Values estimated by a neural network for real and hypothetical materials (not simulated directly):

rhombohedral YMg3Ga9Te10 in R-3m by ML-r2SCAN+rVV10 => lowest-energy plasmon 15.0 eV
tetragonal Au7ZnSn2Sb2 in I4/mmm by ML-r2SCAN => lowest-energy plasmon 10.4 eV
MgLiBiIn in F-43m by ML-r2SCAN => lowest-energy plasmon 11.4 eV
cubic MgZrFeAl in F-43m by ML-r2SCAN => lowest-energy plasmon 15.4 eV
trigonal Ca2ScS3 in P-3m1 by ML-r2SCAN+rVV10 => lowest-energy plasmon 1.6 eV
monoclinic La6Sc2In18Rh4Au3 in P21/m by ML-r2SCAN => lowest-energy plasmon 12.2 eV
tetragonal La2PdPtP2 in P4/mbm by ML-r2SCAN => lowest-energy plasmon 13.8 eV
ThTiZn3Fe3Ni4 in P21/m by ML-r2SCAN => lowest-energy plasmon 14.1 eV
hexagonal YSm2Mg6 in P6/mmm by ML-r2SCAN => lowest-energy plasmon 11.4 eV
trigonal Ba2CaMg3Pt6 in P-3m1 by ML-r2SCAN => lowest-energy plasmon 9.5 eV
Sc2NiSi2 in P4/mbm by ML-r2SCAN => lowest-energy plasmon 16.7 eV
orthorhombic Mg5Pd6Ga in Immm by ML-r2SCAN => lowest-energy plasmon 13.6 eV
tetragonal Sc2PdGa8 in P4/mmm by ML-r2SCAN => lowest-energy plasmon 14.5 eV
rhombohedral Sc4Pd2ZrIn in R-3m by ML-r2SCAN => lowest-energy plasmon 12.6 eV
triclinic Y4Fe3In in P-1 by ML-r2SCAN => lowest-energy plasmon 12.7 eV
Zr6Sn2Ga in P-62m by ML-r2SCAN => lowest-energy plasmon 16.1 eV
Pd6AuBi2 in C2/m by ML-r2SCAN => lowest-energy plasmon 13.0 eV
hexagonal Sr2Mg6Pd3 in P-62m by ML-r2SCAN => lowest-energy plasmon 7.7 eV
hexagonal LaAuZn in P-6m2 by ML-r2SCAN => lowest-energy plasmon 11.3 eV
cubic V3Ge in Pm-3n by ML-r2SCAN => lowest-energy plasmon 20.6 eV
orthorhombic Li6Rh2Ga in Immm by ML-r2SCAN => lowest-energy plasmon 9.3 eV
tetragonal MnNb2SnP4Pd30 in P42/mmc by ML-r2SCAN => lowest-energy plasmon 14.8 eV
InCu2AgGa2 in P-3m1 by ML-r2SCAN => lowest-energy plasmon 12.6 eV
orthorhombic Ta4VB6 in Cmmm by ML-r2SCAN => lowest-energy plasmon 23.7 eV